Estimated by a model fitted to DFT

According to estimated r2SCAN+rVV10, cubic LaCd(110) on top of tetragonal BaTiO3(110) (remark: this method failed a lab check: work of separation) has a work of separation of 2.33 J/m².
According to estimated r2SCAN+rVV10, Ti(0001) in contact with LaPO4(001) (remark: this method failed a lab check: a work of adhesion's change between two substrates) has a work of separation of 1.51 J/m².
At the estimated r2SCAN+rVV10 level, hexagonal Pt2Si3(0001) on top of orthorhombic SrZnO2(100) (remark: this method failed a lab check: work of separation) shows a work of separation of 1.74 J/m².
At the estimated r2SCAN+rVV10 level, cubic YZn(111) on top of orthorhombic Sn2S3(001) (remark: this method failed a lab check: work of separation) shows a work of separation of 3.63 J/m².
According to estimated r2SCAN+rVV10, I4/mcm Ta2Ni(211) on Fm-3m NbN(100) has a work of separation of 3.39 J/m².
At the estimated r2SCAN+rVV10 level, cubic ZnTe(110) on top of monoclinic ZrS3(001) shows a work of separation of 0.2 J/m².
At the estimated r2SCAN+rVV10 level, tetragonal NbP(101) on top of monoclinic Cu6Sn5(001) shows a work of separation of 2.49 J/m².
At the estimated r2SCAN+rVV10 level, cubic InP(110) on top of orthorhombic BiInO3(010) shows a work of separation of 1.35 J/m².